amorphous Hf69Al24La7 oxide was studied in ML-r²SCAN+rVV10 (remark: a learned potential made the glass), where its energy of formation equals -3.64 eV atom⁻¹.
Within ML-r²SCAN, Sr and Sn on each other's sites in SrSnO3 [Pnma] (charge: 0) is found to have a defect formation energy E_form of a closely spaced antisite pair of 4.17 eV.
NiSeO3 [P21/m, monoclinic] was studied in ML-HSE06, where its estimated band gap equals 4.46 eV.
Within ML-r²SCAN+rVV10, LiBSi2O4F2·2H2O [P21/c] is found to have an effective mass of electrons of 0.63 m_0.